Cs<sub>5</sub>RbPtTe<sub>2</sub> (Amm2, No. 38); ML-r2SCAN+rVV10; K<sub>0</sub>: 14.3 GPa
Sr<sub>4</sub>Ca<sub>2</sub>O<sub>3</sub>F<sub>6</sub> (P-3m1, No. 164); ML-r2SCAN+rVV10; K<sub>0</sub>: 83 GPa
GdCuIn4S8 (F-43m); ML-r²SCAN; K<sub>0</sub>: 75 GPa
Ti<sub>2</sub>Rh<sub>3</sub>Al (I4/mmm, No. 139); ML-r²SCAN; K<sub>0</sub>: 209 GPa
ordered NiSn<sub>0.0625</sub>Si<sub>0.9375</sub>O<sub>3</sub> (P1, No. 1); ML-r2SCAN+U; K<sub>0</sub>: 116 GPa
MgNiPt<sub>2</sub>O<sub>6</sub> (R3, No. 146); ML-r2SCAN+U; K<sub>0</sub>: 196 GPa
Mg<sub>2</sub>NbPO<sub>6</sub> (R3, No. 146); ML-r2SCAN+U; K<sub>0</sub>: 129 GPa
ZnTe2 (Pa-3); ML-r²SCAN; K<sub>0</sub>: 49.1 GPa